Properties predicted by machine learning for known or invented materials (not first-principles results)

Calculations on ZnGaAlP2Se [Pmn21, No. 31] with ML-hybrid DFT (HSE06) yield a predicted band gap of 2.5 eV. Calculations on K2H4C2N5O5 [P3, No. 143] with ML-hybrid DFT (HSE06) yield a predicted band gap of 4.2 eV. Calculations on Sr3La9In4N2 [P-1, No. 2] with ML-hybrid DFT (HSE06) yield a predicted band gap of 0.0 eV. With ML-hybrid DFT (HSE06), we obtain for CuIn5Te8 [C2, No. 5] a predicted band gap of 1.0 eV. Calculations on MgAl2ZnGa2Te8 [P-1] with ML-DD-r²SCANH with spin-orbit coupling yield a predicted band gap of 1.9 eV. With ML-PBE0, we obtain for CsTlBaBeF6 [Cmcm, No. 63] a predicted band gap of 7.0 eV. With ML-hybrid DFT (HSE06), we obtain for Cu6InSb [I4/mmm] a predicted band gap of 0.0 eV. Calculations on TmVCd3 [P2/m, No. 10] with ML-hybrid DFT (HSE06) (remark: 4f levels left out) yield a predicted band gap of 0.0 eV. Calculations on LaV3O9 [P-1] with ML-DD-RSH-CAM with spin-orbit coupling yield a predicted band gap of 5.5 eV. Calculations on Al3Te2Se [Cm, No. 8] with ML-HSEsol yield a predicted band gap of 1.8 eV. Calculations on Li2Ti2NiPdIn2 [P-4m2, No. 115] with ML-DD-RSH-CAM with spin-orbit coupling yield a predicted band gap of 0.6 eV. Calculations on Ba3Te2S [P-3m1, No. 164] with ML-GW (G0W0@r²SCAN) yield a predicted band gap of 3.0 eV. Calculations on Ag2In2Te3Se [Amm2, No. 38] with ML-GW (G0W0@r²SCAN) yield a predicted band gap of 0.7 eV. With an ML model of an optimally tuned hybrid with spin-orbit coupling, we obtain for BaH4Br3Cl [Pm, No. 6] a predicted band gap of 7.7 eV. Calculations on Ba2TeCO6 [Cmcm, No. 63] with ML-hybrid DFT (HSE06) yield a predicted band gap of 4.3 eV. With ML-hybrid DFT (HSE06), we obtain for CaGd2Al4TiO12 [C2, No. 5] a predicted band gap of 4.9 eV. Calculations on Ra3LiNiIO9 [P63mc, No. 186] with ML-hybrid DFT (HSE06) yield a predicted band gap of 3.3 eV. With ML-hybrid DFT (HSE06), we obtain for FrZnBr3 [C2/c, No. 15] a predicted band gap of 4.6 eV. With ML-hybrid DFT (HSE06), we obtain for RbK2TlBr4 [P2/m, No. 10] a predicted band gap of 4.6 eV. With ML-hybrid DFT (HSE06), we obtain for Cs3InBi2 [Ibam] a predicted band gap of 0.6 eV. With ML-hybrid DFT (HSE06), we obtain for Gd2Bi2O7 [Fd-3m, No. 227] a predicted band gap of 0.0 eV. With ML-hybrid DFT (HSE06), we obtain for CsRbAuF6 [Cm, No. 8] a predicted band gap of 2.6 eV. Calculations on CaPbSe2 [P4/mmm, No. 123] with ML-hybrid DFT (HSE06) yield a predicted band gap of 1.0 eV. With ML-HSE06+D3, we obtain for Nb2SnO7 [C2/c, No. 15] a predicted band gap of 4.3 eV.